These notes report only estimates from a machine-learned model of what the named methods would give, not calculations or measurements. Some random noise has been added.

Applied to the F_i defect in the interfacial region of PdCu3 (relaxed from COD 5910109)/Si(111) (remark: an idealized interface), surrogate r2SCAN gives the minimum segregation energy (interface minus semiconductor interior, at the most favourable site) as -0.9 eV.
Using surrogate r2SCAN, we find that the best-site segregation energy (interface minus semiconductor interior) for La on Si(111) with one Zn atom in an interstitial position at the interface (remark: an idealized interface) is -2.78 eV.
For the HfGe2 (C49)/Si(110) heterointerface hosting the Be_Si substitutional defect (remark: an idealized interface), the surrogate r2SCAN segregation energy is about -1.7 eV.
The surrogate r2SCAN functional places the best-site segregation energy (interface minus semiconductor interior) for As on the Ge sublattice at the interface that Ge(111) forms with PtSi (MnP type) (remark: an idealized interface) at -0.4 eV.
Surrogate r2SCAN puts the bulk-to-interface segregation energy for the GdSi (FeB type)/SiGe(001) heterointerface hosting an interstitial Co atom (remark: an idealized interface) at -3.50 eV.
The energy of segregation (dopant at the optimal interface site minus dopant in the semiconductor) obtained with surrogate r2SCAN for interstitial Cu where In meets Si(111) (remark: an idealized interface) is -1.55 eV.
The surrogate r2SCAN value of the best-site segregation energy for the Hf_i defect at the plane of contact between NbAl3 (D022) and Si(001) (remark: an idealized interface) is about -2.44 eV.
The value we adopt for the surrogate r2SCAN interface segregation energy (referenced to the dopant inside the semiconductor, negative if the best interface site attracts it) of V4As3 on Si(111) with Zn at a site normally held by Si at the interface (remark: an idealized interface) is -1.40 eV.
